| formula | theory | remark | density [g/cm^3] |
|---|---|---|---|
| amorphous In39Mo40Sn21 oxide | ML-r²SCAN+rVV10 | a learned potential made the glass | 6.16 |